- Tm2CI2 in R-3m, absolute temperature 300 K: ML-r²SCAN+rVV10 phonon frequency below which 90% of the heat is carried 115 cm⁻¹